Machine-learning estimates, not calculations

crystal	method	remark	result
trigonal AgScSe2 (10-10)/orthorhombic BaZnOS (001) stack	surrogate r2SCAN+rVV10	-	work of separation (WoS) 0.89 J/m2
Be(0001) on Ti2N(110) (anti-rutile structure)	surrogate r2SCAN+rVV10	this method has passed no lab check, and failed one on pairs that react	interfacial cleavage energy 3.06 J/m2
α-Al (100)/monoclinic TiS3 (101) stack	surrogate r2SCAN+rVV10	this method failed a lab check: work of separation	work of separation (WoS) 0.81 J/m2
L21 Co2FeAl (111)/rhombohedral CsICl2 (11-20) stack	surrogate r2SCAN+rVV10	this method failed a lab check: work of separation	work of separation (WoS) 1.77 J/m2
tetragonal Ti5Te4 (100)/trigonal MgBr2 (0001) stack	surrogate r2SCAN+rVV10	this method failed a lab check: work of separation	work of separation (WoS) 0.14 J/m2
SiO2 (001) [I-42d]/monoclinic ScNbO4 (11-1) stack	surrogate r2SCAN+rVV10	-	work of separation (WoS) 1.92 J/m2
WC-type ZrTe (11-20)/hexagonal Ru7B3 (0001) stack	surrogate r2SCAN+rVV10	-	work of separation (WoS) 3.67 J/m2
tetragonal Ti4O5 (100)/hexagonal CdS (10-10) stack	surrogate r2SCAN+rVV10	this method failed a lab check: work of separation	work of separation (WoS) 1.63 J/m2
A15 Nb3Te (100)/fcc Cu (110) stack	surrogate r2SCAN+rVV10	-	work of separation (WoS) 3.58 J/m2
orthorhombic Cu3Sn (100)/cubic Ir (111) stack	surrogate r2SCAN+rVV10	-	work of separation (WoS) 4.09 J/m2
1T-PdTe2 (0001)/tetragonal Hf3Si2 (100) stack	surrogate r2SCAN+rVV10	-	work of separation (WoS) 2.37 J/m2
α-Ta (110)/tetragonal YSi2 (001) stack	surrogate r2SCAN+rVV10	-	work of separation (WoS) 4.47 J/m2
fcc Pt (111)/trigonal CaMg2N2 (0001) stack	surrogate r2SCAN+rVV10	this method failed a lab check: work of separation	work of separation (WoS) 2 J/m2
cubic Ge (111)/monoclinic Gd3BiO3 (20-1) stack	surrogate r2SCAN+rVV10	-	work of separation (WoS) 2 J/m2
tetragonal Zr3Te (100)/tetragonal VNi3 (001) stack	surrogate r2SCAN+rVV10	-	work of separation (WoS) 3.49 J/m2
Cd(0001) on HfSi(210) (FeB structure)	surrogate r2SCAN+rVV10	this method has passed no lab check, and failed one on pairs that react	interfacial cleavage energy 1.48 J/m2
Fm-3m Au(111) on Pm-3m TmIn3(100)	surrogate r2SCAN+rVV10	-	work of separation (WoS) 2.34 J/m2
rhombohedral SrSn2As2 (0001)/cubic Cu3Au (110) stack	surrogate r2SCAN+rVV10	-	work of separation (WoS) 1.3 J/m2
cubic ThN (100)/Chevrel-phase Mo3Te4 (10-11) stack	surrogate r2SCAN+rVV10	-	work of separation (WoS) 1.82 J/m2
rhombohedral NaScO2 (10-14)/tetragonal PrOBr (001) stack	surrogate r2SCAN+rVV10	-	work of separation (WoS) 0.26 J/m2
orthorhombic YGe (001)/D88 Ti5Si3 (10-10) stack	surrogate r2SCAN+rVV10	-	work of separation (WoS) 2.41 J/m2
tetragonal Y2BiO2 (001)/rhombohedral RbLaO2 (10-14) stack	surrogate r2SCAN+rVV10	this method failed a lab check: work of separation	work of separation (WoS) 0.94 J/m2
hexagonal WC (11-20)/face-centered cubic Ag (100) stack	surrogate r2SCAN+rVV10	-	work of separation (WoS) 2.72 J/m2
trigonal V6C5 (0001)/α-Al (111) stack	surrogate r2SCAN+rVV10	-	work of separation (WoS) 4.1 J/m2